Approximate values from a learned model for materials that may not exist (not calculations):

AuAlTe2 (P42/m), Au vacancy, in the growth that favours it most
functional: ML-r2SCAN+rVV10 with HSE06 band edges
remark: further charges may be stable
E_form (EF at midgap): 0.5 eV

O₆Sc₃Y (Ia3̄, cubic), hydrogen interstitial, in the growth regime where the defect forms most readily
functional: ML-r2SCAN with HSE06 band edges
remark: further charges may be stable
E_form (EF at midgap): 0.9 eV

CuFeO2 (P63/mmc), Ru on Cu's site, in the growth that favours it most
functional: ML-r2SCAN with HSE06 band edges
remark: further charges may be stable
E_form (EF at midgap): 2.7 eV

CuHg2GaS4 (I-4), interstitial H, in the growth that favours it most
functional: ML-r2SCAN with HSE06 band edges
remark: further charges may be stable
E_form (EF at midgap): 1.0 eV

Cu₂GeS₂Te (Imm2, orthorhombic), magnesium dopant on a copper site
functional: an ML model of the study of a defect (r2SCAN, against HSE06's band edges)
remark: further charges may be stable
defect formation energy E_f (EF at midgap, most favorable chemical potentials): 0.8 eV

AlHgSb₃Si (C222₁, orthorhombic), native antimony interstitial, in the growth regime where the defect forms most readily
functional: ML-r2SCAN+rVV10 with HSE06 band edges
remark: further charges may be stable
E_form (EF at midgap): 2.5 eV

Ba₄GeS₈Si (Pmc2₁, orthorhombic), potassium dopant on a barium site
functional: an ML model of the study of a defect (r2SCAN+rVV10, against HSE06's band edges, with one trapped carrier's self-interaction removed)
remark: further charges may be stable
defect formation energy E_f (EF at midgap, most favorable chemical potentials): -0.4 eV

indium phosphide (P6₃mc, hexagonal), silicon dopant on a phosphorus site
functional: an ML model of the study of a defect (r2SCAN, against HSE06's band edges)
remark: further charges may be stable
defect formation energy E_f (EF at midgap, most favorable chemical potentials): 1.0 eV

silica (P3₂21, trigonal), aluminum dopant on a silicon site, in the growth regime where the defect forms most readily
functional: ML-r2SCAN with HSE06 band edges
remark: further charges may be stable
E_form (EF at midgap): 0.4 eV

AgZn2AlTe4 (I-4), interstitial H
functional: an ML model of the study of a defect (r2SCAN, against HSE06's band edges)
remark: further charges may be stable
defect formation energy E_f (EF at midgap, most favorable chemical potentials): 1.8 eV

HoKTe₃Zn (Cmcm, orthorhombic), zirconium dopant on a holmium site, in the growth regime where the defect forms most readily
functional: ML-r2SCAN+rVV10 with HSE06 band edges
remark: further charges may be stable
E_form (EF at midgap): 0.4 eV

yttrium ruthenate (Fd3̄m, cubic), strontium dopant on an yttrium site
functional: an ML model of the study of a defect (r2SCAN, against HSE06's band edges, with one trapped carrier's self-interaction removed)
remark: further charges may be stable
defect formation energy E_f (EF at midgap, most favorable chemical potentials): 0.6 eV